All values below are estimates from a machine-learned model of what the named method would give, not calculations or measurements. Some random noise has been added.

Applied to the nearest-neighbour pair of one Bi atom in place of a host Te atom and Si occupying one Mo site in monolayer MoTe2, surrogate HSE06 gives the pair binding strength (energy by which the neutral pair lies below its separate neutral constituents) as about 0.7 eV.
Here the dopant segregation energy (best interface site relative to the semiconductor interior, negative if the interface is preferred) for the Ti interstitial at the junction of Ni3Ge and Si(001) (remark: an idealized interface) is given by surrogate r2SCAN as about -1.7 eV.
Applied to the Li interstitial immediately neighbouring Hf on the Si sublattice in SiGe (F-43m), surrogate HSE06 gives the neutral-pair binding energy as 0.2 eV.
The surrogate HSE06 prediction for the incremental binding energy (separate cluster and interstitial minus the combined complex, all neutral) of the defect in germanium made by adding the H interstitial to the dopant-decorated vacancy N4V is 2.4 eV.
